Estimated by a model fitted to DFT

Compound  Method  Remark  Result
IrO2(100)/BaAg2(112)  ML-estimated r2SCAN+rVV10  -  work of separation (WoS) 2.7 J/m²
Cu3Au(111) on Ti-ended Ti3AlC2(0001) (312 MAX structure)  ML-estimated r2SCAN+rVV10  this method has passed no lab check, and failed one on pairs that react  interfacial cleavage energy 4 J/m²